ML-r2SCAN gives non-crystalline Sn22.2Zn9.6In3Ge2.2O63 (remark: a learned potential made the glass) a static dielectric constant of 14.
ML-r2SCAN predicts that amorphous La42Nb31Ti27 oxide (remark: a learned potential made the glass) has a static dielectric constant of 24.
ML-r2SCAN predicts that non-crystalline SiN0.235 (density 2.577 g/cm³) (remark: a learned potential made the glass) has a static dielectric constant of 17.
ML-r2SCAN gives amorphous Si54Ta40P6 oxide (remark: a learned potential made the glass) a static dielectric constant of 8.
ML-r2SCAN gives non-crystalline La20.3Zr13Ta2.9O63.8 (remark: a learned potential made the glass) a static dielectric constant of 25.
ML-r2SCAN predicts that non-crystalline Hf12.9Al12.9Zr10.1Si4.4O31.1N28.7 (remark: a learned potential made the glass) has a static dielectric constant of 19.
ML-r2SCAN gives non-crystalline Ti18.1Nb13.1O68.8 (remark: a learned potential made the glass) a static dielectric constant of 29.
ML-r2SCAN predicts that amorphous As84Zr16 oxynitride with 19% N (remark: a learned potential made the glass) has a static dielectric constant of 12.
ML-r2SCAN gives non-crystalline indium-germanium-silicon (59 at.% In, 28 at.% Ge and 13 at.% Si) (remark: a learned potential made the glass) a static dielectric constant of 26.
ML-r2SCAN gives non-crystalline Al14.2Si11.7Y7.9Zr7.9O29.7N28.5 (remark: a learned potential made the glass) a static dielectric constant of 14.
ML-r2SCAN predicts that non-crystalline Si23.1Mg12.5B2.3O62.1 (remark: a learned potential made the glass) has a static dielectric constant of 5.7.
ML-r2SCAN gives non-crystalline Sn21.4Si6.4W4.2O68.1 (remark: a learned potential made the glass) a static dielectric constant of 12.
ML-r2SCAN predicts that amorphous Zr79Al18La3 oxide (remark: a learned potential made the glass) has a static dielectric constant of 21.
ML-r2SCAN predicts that non-crystalline Ba23.5Y23.5O41.3N11.7 (remark: a learned potential made the glass) has a static dielectric constant of 19.
ML-r2SCAN predicts that amorphous Hf61Al23Zr16 oxide (remark: a learned potential made the glass) has a static dielectric constant of 18.
ML-r2SCAN gives amorphous Nb47Hf36Ta17 oxide (remark: a learned potential made the glass) a static dielectric constant of 20.